- Cu$_{2}$Zn$_{3}$P (space group C2/m): ML-r2SCAN meta-GGA permittivity at 633 nm (ε2) 28.0
- Y$_{9}$Sc$_{3}$Ir$_{8}$Ru$_{12}$ (space group P1): ML-r2SCAN meta-GGA elastic constant (C66) 55.7 GPa